Neither calculated nor measured, every value below is a machine-learned model's estimate of what the named method would find. Some random noise has been added.

What does ML-predicted HSE06 give for the pair binding energy for neutral pair from neutral constituents (energy cost of separating the pair) of a Ta_Ge-Co_i pair in zinc blende Si0.5Ge0.5 (ordered alloy phase)? 1.4 eV.
Result for TiN (110) coated with Ca (111), with a sheet density of 5.0e14 C atoms per cm² at the boundary (remark: this method has passed no lab check, and failed one on pairs that react), ML-predicted r²SCAN+rVV10 level, relaxed work of adhesion: 2.6 J/m^2.
If you need the energy of segregation (dopant at the optimal interface site minus dopant in the semiconductor) for the GdSi2/Ge (001) heterointerface hosting substitutional Mg on the Ge site (remark: an idealized interface), ML-predicted r²SCAN gives -1.6 eV.
Checked the ML-predicted r²SCAN dopant segregation energy (best interface site relative to the semiconductor interior, negative if the interface is preferred) for one Li atom in an interstitial position at the interface of TiSi2 on Ge (110) (remark: an idealized interface) and got -0.6 eV.
The value we adopt for the ML-predicted r²SCAN segregation energy of the Ni3Si/Ge (001) interface with the Sn_Ge substitutional defect (remark: an idealized interface) is -0.4 eV.
With exchange and correlation described by ML-predicted r²SCAN, the work of adhesion (energy per area to part the interface into relaxed surfaces, leaving the impurity where the energy is lower) for the NiAl (110)-on-MoSi2 (001) interface carrying S at a dose of 1.3e15 cm^-2 (remark: not checked against measurements) is 1.71 J/m^2.
With ML-predicted r²SCAN+rVV10, the relaxed work of adhesion for Co (0001) bonded to WO3 (001) with H at a dose of 4.6e14 cm^-2 in between (remark: this method failed a lab check: a work of adhesion's change between two substrates) is 0.9 J/m^2.
